Machine-learning estimates, not calculations

## anatase (TiO2), single N atom replacing O in the first coordination shell of La substituting for Ti
ML-estimated HSE06 results
remark: shallow levels aren't counted
transition level for +6/+4 relative to the VBM: 1.61 eV